Estimates, from a fitted model

# ML-estimated elastic stiffness constant C44 [GPa]; ML-estimated bulk modulus [GPa]; ML-estimated elastic modulus [gigapascals]; ML-estimated Debye temperature θ_D [K]; ML-estimated thermal conductivity λ [W m⁻¹ K⁻¹]
ZnIF = 8.7, 22.6, 29, 170, 1.6
Co0.98Cr0.02O2H2 = 28.1, 54, 79, 450, 5.7
ordered Sn1.5Ge1.5N4 = 129, 195, 300, 570, 26
Re0.43Fe0.57 = 146, 269, 330, 410, 15
InCoPF8 = 9.4, 21.7, 29, 230, 1.3
Al0.8Co6.29Fe0.03Se0.88 [Pm-3m] = 102, 154, 170, 380, 17
GeRh3 = 92, 240, 230, 340, 12
Fe0.1Os0.9 = 267, 387, 607, 450, 64
KMgCl3 = 12.6, 29.3, 38, 290, 1.8
CrBi [P63/mmc] = 39.7, 59, 80, 210, 11
VCl = 25.9, 34.9, 50, 260, 4.8
AlCdCl6 = 7.7, 13.8, 19, 180, 1.0
Ba4Ho2Sb2Br2O11 = 43.2, 93, 120, 330, 1.7
Zr5Si2.7P0.3 = 90, 130, 220, 430, 14
NaNd2NbSn2O10 = 68, 138, 180, 450, 1.5
CoRh2Sn = 85, 206, 180, 310, 38
Cs3HCr2O8 = 7.9, 21.5, 24, 190, 1.2
CeBr4O12 = 14.9, 26.8, 37, 240, 1.6
NaSiClO5 = 20.9, 41.9, 60, 440, 2.4
Ir2Sn2O7 [Fd-3m] = 117, 239, 260, 460, 12
KB3 = 39.0, 67, 130, 650, 16
Ba3N2 = 7.9, 36.7, 36, 160, 1.1
CuRu = 118, 210, 230, 390, 48
Gd2Zr2Se7 = 33.9, 65, 78, 240, 0.9